Estimated by a model fitted to DFT

At the ML-predicted r2SCAN+rVV10 level, R-3m CuInO2(01-12) on Fddd Ag2SO4(001) shows a work of separation of 0.91 J/m^2. According to ML-predicted r2SCAN+rVV10, Fd-3m CoCr2O4(100) on P4/nmm SrHBr(001) has a work of separation of 1.04 J/m^2.